Estimates from a network trained on simulations for possibly hypothetical materials:

Calculations on Pb2In2HgO6 [P-31m] with ML-hybrid DFT (HSE06) yield a high-frequency dielectric constant of 4.79.
With ML-DFT (r2SCAN), we obtain for BaRuB2O6 [R-3] a high-frequency dielectric constant ε∞ (r2SCAN) of 4.61.
Calculations on Ga2Sr3O6 [I4/mmm] with ML-DFT (r2SCAN) yield a high-frequency dielectric constant of 3.77.
Calculations on C14H14CdN4S2 [P21/c] with ML-DFT (r2SCAN) yield a high-frequency dielectric constant ε∞ (r2SCAN) of 3.03.
Calculations on AlO(NO3) [F-43m] with ML-DFT (r2SCAN) yield a high-frequency dielectric constant of 2.13.
With ML-hybrid DFT (HSE06), we obtain for Sb2SiSe7 [P1] a high-frequency dielectric constant of 7.53.
With ML-DFT (r2SCAN), we obtain for KAgAl2Te4 [I-4] a high-frequency dielectric constant ε∞ (r2SCAN) of 6.30.
With ML-HSE06, on the structure from r²SCAN+U, we obtain for CaPdC2Cl6 [R-3] a HSE06 electronic dielectric constant of 3.18.
Calculations on GaBiMg2O6 [P2_1/c] with ML-hybrid DFT (HSE06) yield a high-frequency dielectric constant of 4.35.
Calculations on W2NiTl2O8 [P-1] with ML-r²SCAN+U and HSE06 yield a high-frequency dielectric constant of 4.38.
Calculations on CdTiRbAs2 [Cccm] with ML-r²SCANh yield a high-frequency dielectric constant of 8.3.
With ML-r²SCAN and r²SCAN+rVV10, we obtain for Cs3RbSe2O6 [P-3m1] a high-frequency dielectric constant of 2.69.
Calculations on ZrF4 [C2/c] with ML-hybrid DFT (HSE06) yield a high-frequency dielectric constant of 2.64.
With ML-hybrid DFT (HSE06), we obtain for SnSrBaO4 [Cmcm] a high-frequency dielectric constant of 3.68.
Calculations on VTaF10 [Pm] with ML-r²SCAN+U+rVV10 and HSE06 yield a high-frequency dielectric constant of 2.37.
With ML-r²SCAN+U and HSE06, we obtain for ZnGaO5P [C2/c] a high-frequency dielectric constant of 3.13.
With ML-r²SCAN and r²SCAN+rVV10, we obtain for K2CdSnTeSeS2 [P1] a high-frequency dielectric constant of 4.98.
With ML-r²SCAN+U and HSE06, we obtain for Cr2SeO6 [P4_2/mnm] a high-frequency dielectric constant of 5.09.
With ML-DFT (r2SCAN), we obtain for MoCrBa2O8 [I-4] a high-frequency dielectric constant ε∞ (r2SCAN) of 3.48.
Calculations on ScKSe4 [P4/nbm] with ML-DFT (r2SCAN) yield a high-frequency dielectric constant ε∞ (r2SCAN) of 7.40.
Calculations on Ga3AsS3 [R3m] with ML-r²SCAN and r²SCAN+rVV10 yield a high-frequency dielectric constant of 7.03.
Calculations on VLaO4 [P4/nbm] with ML-hybrid DFT (HSE06) yield a high-frequency dielectric constant of 4.14.
With ML-DFT (r2SCAN), we obtain for KZnVO4·H2O [P1] a high-frequency dielectric constant ε∞ (r2SCAN) of 2.87.
With ML-r²SCAN+U and HSE06, we obtain for Pd3NiO6 [R3] a high-frequency dielectric constant of 12.5.
Calculations on CsMgBr3 [P-1] with ML-hybrid DFT (HSE06) yield a high-frequency dielectric constant of 2.87.
With ML-DFT (r2SCAN), we obtain for Sr2Sn [Pnma] a high-frequency dielectric constant of 13.2.
Calculations on WGaBa2O6 [C2/m] with ML-hybrid DFT (HSE06) yield a high-frequency dielectric constant of 4.65.
Calculations on AcSbO4 [P2_12_12] with ML-DFT (r2SCAN) yield a high-frequency dielectric constant of 3.77.
Calculations on C12H8IN3 [P-1] with ML-DFT (r2SCAN) yield a high-frequency dielectric constant of 3.36.
Calculations on Bi2Ag3Na3 [R-3m] with ML-DFT (r2SCAN) yield a high-frequency dielectric constant ε∞ (r2SCAN) of 16.0.
With ML-r²SCAN+U and PBEsol+U, we obtain for Pt3Cd2O8 [C2/m] a high-frequency dielectric constant of 7.22.
Calculations on CuBiLaBaO5 [P4mm] with ML-DFT (r2SCAN) yield a high-frequency dielectric constant ε∞ (r2SCAN) of 6.46.